* KTa2S4 in Pmmn, (011)-oriented surface: ML-r2SCAN specific surface energy 0.5 J m-2
* RbCdCl3 in Pnma, Li_Cd center: ML-HSE06 (remark: further charges may be stable) acceptor ionization energy (0/−1) 0.9 eV
* Ba2MgZn7 in P-4m2, neutral Mg vacancy, Mg-rich: ML-r2SCAN ΔE_f 1.0 eV
* Bi2Sn2Se5 in P-3m1: ML-r2SCAN+rVV10 m_h* 0.3 mₑ
* Sr3RuO in Pm-3m, (210) surface: ML-r2SCAN workfunction 2.5 eV
* amorphous Hf0.6Sc0.4O1.8 on SiGe3: ML-r2SCAN with hybrid band edges (remark: a learned potential made the glass; this method failed a lab check) electron tunneling barrier 2.4 eV
* NaCdAl2(PO4)3 in C2/c: ML-r2SCAN effective mass of electrons 0.5 mₑ
* film of Ce(111) on AlF3(10−10): ML-r2SCAN+rVV10 (remark: this method failed a lab check) interface separation energy 1.0 J m-2
* ScMgPdPt in F-43m: ML-r2SCAN formation energy from the elements -1.0 eV atom⁻¹
* Sc4C2PS in P-6m2: ML-r2SCAN, quasi-harmonic to first order mean linear thermal expansion coefficient at 300 K from r2SCAN 9 ×10⁻⁶ K⁻¹
* Sr2Np2O7 in P21/m: ML-r2SCANh high-frequency relative permittivity 4.1
* Pt2AuAl in P4/mbm: ML-r2SCAN plasma energy ħω_p 4.4 eV
* amorphous phosphorus silicon boron oxide (P0.47Si0.44B0.09O2.19): ML-r2SCAN+rVV10 (remark: a learned potential made the glass) energy of formation from the elements -2.6 eV atom⁻¹
* amorphous S-As-Se (34 at.% As and 29 at.% Se, balance S): ML-r2SCAN with HSE06's shift (remark: a learned potential made the glass; this method failed a lab check) predicted optical gap E_opt from Tauc extrapolation 1.8 eV
* amorphous sodium silicon boron oxide (Na0.38Si0.37B0.25O1.305): ML-r2SCAN+rVV10 (remark: a learned potential made the glass) modulus of elasticity in tension 42 GPa
* BaLa4Si5O17 in P21/m, (111) surface, from the bulk band edges: ML-HSE06 valence band maximum below the vacuum level 7.0 eV
* BiSb2S5 in R-3: ML-r2SCAN+rVV10 formation energy from the elements -0.3 eV atom⁻¹
* monolayer SnSe on Ir(111): ML-r2SCAN+rVV10 with HSE06 band edges (remark: this method failed a lab check) electron Schottky barrier 0.8 eV
* a-SiO2/a-HfO2 interface with Mg–Yb oxide interlayer (cation ratio 75:25): ML-r2SCAN (remark: a learned potential made the glass; this method failed a lab check; the HfO2 is largely crystalline) threshold-voltage change (ΔV_TH) -0.33 V
* Ru(11-20) contact to 1L-phosphorene: ML-r2SCAN+rVV10 with HSE06 band edges (remark: this method failed a lab check) electron Schottky barrier 0.7 eV
* CsNaOsO4 in I-4: ML-HSE06 high-frequency relative permittivity 2.6
* CsSn4O8 in R-3m: ML-HSE06 predicted band gap E_g 0.0 eV
* amorphous (Ga0.54La0.46)2O3: ML-r2SCAN+rVV10 (remark: a learned potential made the glass) energy of formation from the elements -2.9 eV atom⁻¹
* BL VPS4: ML-r2SCAN+rVV10 (remark: this method failed a lab check) separation energy per unit area 0.25 J m-2
* LaCeS2F2 in P4mm: ML-r2SCAN κ_L (avg., isotopically pure, 300 K, r2SCAN-BTE) 4 W/m·K
* YMn5Zn7 in Cm: ML-r2SCAN plasma energy ħω_p 2.0 eV
* amorphous Se-Ge-As (23 at.% Ge and 11 at.% As, balance Se): ML-r2SCAN+D3 (remark: a learned potential made the glass) form. energy -0.1 eV atom⁻¹
* NaCdP in Pnma, P_Cd center: ML-r2SCAN+rVV10 with HSE06 band edges (remark: further charges may be stable) charge-state transition level (+1/0) referenced to the VBM 0.7 eV
* CaRuSbF in P4/nmm: ML-r2SCAN modulus of rigidity 37 GPa
* amorphous S-Ga-Te (34 at.% Ga and 15 at.% Te, balance S): ML-r2SCAN+D3 (remark: a learned potential made the glass) form. energy -0.5 eV atom⁻¹
* junction between AlP and AlxGa1−xP (x = 0.25) on GaAs(001): ML-HSE06 + spin-orbit coupling (remark: this method failed a lab check) ΔE_v (first layer relative to the second layer) -0.5 eV
* Zn4Cu4Sn3S10 in Pnnm, Sn on S's site: ML-r2SCAN with HSE06 band edges (remark: further charges may be stable) acceptor ionization energy (0/−1) 0.8 eV